In place of calculations or measurements, all entries below give a machine-learned model's estimate of what the named method would yield. Some random noise has been added.

In the case of the Cu (111)/ZrC (001) stack with B at a coverage of 3/4 ML between the layers (remark: this method has passed no lab check, and failed one on pairs that react), the interfacial work of separation from ML-predicted r²SCAN+rVV10 is about 3.5 J/m².
The ML-predicted r²SCAN value of the relaxed separation work (lower of the values for leaving the impurity on the film or on the substrate) for the interface between Pb (111) and B-ended VB2 (0001) containing 7.2e14 atoms/cm² of B (remark: not checked against measurements) is about 0.5 J/m².
This section concerns a layer of Pd (111) on a substrate of WC-ended W2C (110) with 10.0 C atoms per square nanometre sandwiched between them (remark: this method has passed no lab check, and failed one on pairs that react), whose relaxed film-substrate work of separation in ML-predicted r²SCAN+rVV10 is about 2.7 J/m².
As for Cu (111) on baddeleyite-structured HfO2 (111) with 8.2 H atoms per square nanometre trapped beneath the film (remark: this method failed a lab check: a work of adhesion's change between two substrates), the relaxed work of separation (cost per unit area of detaching the film, with the impurity on the more favourable face) with ML-predicted r²SCAN+rVV10 comes out at 0.5 J/m².
For the Nb (110)/BaF2 (110) interface with B at 0.59 monolayer coverage (remark: not checked against measurements), the ML-predicted r²SCAN relaxed work of separation is about 0.3 J/m².
The predicted work of separation (relaxed, with the impurity staying on whichever surface gives the lower energy) for Mo-ended Mo3Si (110) coated with TiN (001), with F at 5.0 atoms per nm² at the boundary (remark: not checked against measurements), using ML-predicted r²SCAN, is about 0.83 J/m².
The entry for Pt (111) on CaF2 (111) with a sheet density of 1.3e15 C atoms per cm² between them (remark: this method failed a lab check: a work of adhesion's change between two substrates) records the ML-predicted r²SCAN+rVV10 separation energy per unit area (after relaxation, impurity kept on the side that minimizes the energy) as 0.5 J/m².
